# Learned estimates of DFT results (not calculations)

With ML-r2SCAN, we obtain for tetragonal Pt$_{4}$ScZn$_{2}$Si$_{3}$ (space group No. 115) a reflectivity (633 nm) of 49.6 %.

With ML-r2SCAN, we obtain for orthorhombic Rh$_{2}$CoLa$_{5}$ (space group No. 67) a reflectivity (633 nm) of 56.1 %.

Calculations on Ca2NiGa3Co4 (space group P-4m2) with ML-r2SCAN yield a reflectivity (633 nm) of 61.2 %.

Calculations on hexagonal VDyC$_{2}$ (space group No. 194) with ML-r2SCAN yield a reflectivity (633 nm) of 43.9 %.

With ML-r2SCAN+rVV10, we obtain for monoclinic Sn$_{6}$AsSe$_{3}$Ge$_{2}$ (space group No. 12) a reflectivity (633 nm) of 66.4 %.

Calculations on rhombohedral O$_{8}$As$_{3}$Te$_{4}$Se (space group No. 166) with ML-r2SCAN+rVV10 yield a reflectivity (633 nm) of 25.5 %.

With ML-r2SCAN, we obtain for Sc4NiAg3 (space group P4/mmm) a reflectivity (633 nm) of 41.2 %.

Calculations on tetragonal Pt$_{2}$Sc$_{11}$MgSe$_{7}$ (space group No. 87) with ML-r2SCAN yield a reflectivity (633 nm) of 43.9 %.

With ML-r2SCAN, we obtain for orthorhombic RuSr$_{2}$Ge$_{3}$ (space group No. 25) a reflectivity (633 nm) of 44.5 %.

With ML-r2SCAN, we obtain for monoclinic Ga$_{2}$Pd$_{4}$Sm$_{2}$Ca (space group No. 12) a reflectivity (633 nm) of 58.9 %.

Calculations on monoclinic RuCa$_{2}$Si$_{2}$ (space group No. 12) with ML-r2SCAN yield a reflectivity (633 nm) of 42.7 %.

Calculations on ScPtTeAl (space group F-43m) with ML-r2SCAN yield a reflectivity (633 nm) of 43.1 %.

With ML-r2SCAN, we obtain for monoclinic GaMgSeO$_{5}$ (space group No. 15) a reflectivity (633 nm) of 8.7 %.

Calculations on trigonal Au$_{14}$Fe$_{6}$Ga$_{3}$F$_{7}$ (space group No. 164) with ML-r2SCAN yield a reflectivity (633 nm) of 54.0 %.

With ML-r2SCAN, we obtain for Ca4Mg2Ta3InNi2 (space group P-3m1) a reflectivity (633 nm) of 56.9 %.

Calculations on hexagonal InTh$_{4}$AsN$_{2}$ (space group No. 187) with ML-r2SCAN yield a reflectivity (633 nm) of 50.5 %.

With ML-r2SCAN, we obtain for tetragonal Ga$_{2}$ZnIr$_{2}$VTi$_{2}$ (space group No. 115) a reflectivity (633 nm) of 51.8 %.

With ML-r2SCAN, we obtain for trigonal AgV$_{8}$Nb$_{3}$ (space group No. 156) a reflectivity (633 nm) of 61.6 %.

With ML-r2SCAN, we obtain for orthorhombic Mg$_{6}$Nb$_{2}$InP$_{2}$Pd$_{6}$ (space group No. 65) a reflectivity (633 nm) of 55.3 %.

With ML-r2SCAN, we obtain for tetragonal AgNiCaGe$_{2}$ (space group No. 119) a reflectivity (633 nm) of 38.9 %.

With ML-r2SCAN, we obtain for trigonal Sc$_{2}$AsCo$_{2}$ (space group No. 164) a reflectivity (633 nm) of 50.0 %.

Calculations on Ca3AgAl3 (space group C2/m) with ML-r2SCAN yield a reflectivity (633 nm) of 62.8 %.

Calculations on TiMnSb (space group P-62m) with ML-r2SCAN yield a reflectivity (633 nm) of 50.2 %.

With ML-r2SCAN, we obtain for cubic Zn$_{4}$YP$_{12}$ (space group No. 204) a reflectivity (633 nm) of 38.9 %.

Calculations on tetragonal ZnYSb$_{2}$ (space group No. 129) with ML-r2SCAN yield a reflectivity (633 nm) of 50.3 %.

Calculations on hexagonal Pd$_{2}$Ru$_{3}$Sc$_{3}$Si (space group No. 189) with ML-r2SCAN yield a reflectivity (633 nm) of 53.8 %.

With ML-r2SCAN+rVV10, we obtain for monoclinic IrBa$_{6}$O$_{2}$ (space group No. 12) a reflectivity (633 nm) of 31.0 %.

Calculations on rhombohedral Mn$_{3}$CrSc$_{2}$ (space group No. 166) with ML-r2SCAN yield a reflectivity (633 nm) of 53.7 %.

Calculations on cubic BaSr$_{2}$Co$_{18}$B$_{4}$Au$_{2}$ (space group No. 215) with ML-r2SCAN yield a reflectivity (633 nm) of 56.9 %.

With ML-r2SCAN, we obtain for cubic Ni$_{3}$Mn$_{5}$Sb$_{4}$ (space group No. 215) a reflectivity (633 nm) of 39.1 %.

Calculations on tetragonal NiLa$_{4}$ (space group No. 87) with ML-r2SCAN yield a reflectivity (633 nm) of 63.5 %.

With ML-r2SCAN, we obtain for monoclinic SnGa$_{2}$Nd$_{2}$ (space group No. 12) a reflectivity (633 nm) of 48.7 %.